Every entry in this file is a machine-learned estimate of what the listed functional would return, not a calculated or measured result. Some random noise has been added.

Turning to the W(110)/ζ-Fe2N-type V2C(111) stack with a sheet density of 3.4e14 H atoms per cm² between the layers (remark: this method has passed no lab check, and failed one on pairs that react), the ML-r2SCAN+rVV10 relaxed film-substrate work of separation amounts to about 4.40 J/m2.
The ML-r2SCAN prediction for the segregation energy (best interface site versus semiconductor bulk, negative values favour pile-up) of a substitutional Al atom at the plane of contact between Ta3Sn and Si(110) (remark: an idealized interface) is -1.8 eV.
Within the ML-HSE06 approximation, the binding energy (cost of moving the two defects far apart, all species neutral) for the nearest-neighbour configuration of the Al adatom and Au on the Mo sublattice in monolayer MoS2 takes the value 3.9 eV.
What does ML-HSE06 give for the neutral binding energy (referenced to the two isolated neutral defects, positive if pairing is favoured) of an extra Mn atom between lattice sites and interstitial Hf in adjacent positions in the wurtzite GaN lattice? 1.6 eV.
